ML-r2SCAN+rVV10 predicts that Cu2Mo2Te5 (R-3, No. 148) has a formation energy of -0.14 eV/atom.